Machine-learning estimates, not calculations

Compound  Theory  Work of separation per unit area [J m-2]
cubic YH2(110) deposited on tetragonal Ni3P(110)  ML-predicted r2SCAN+rVV10  2.11
C15 NdPt2(100) deposited on cubic Ca(100)  ML-predicted r2SCAN+rVV10  2.53